Surrogate-model predictions

An iron–magnesium defect pair (Fe(Hf)–Mg(Hf)) in baddeleyite-type HfO2 was studied in ML-estimated HSE06, where its binding energy Eb ((Fe(Hf)–Mg(Hf))^0 from Fe(Hf)^0 + Mg(Hf)^0, positive means attraction) equals 0.7 eV.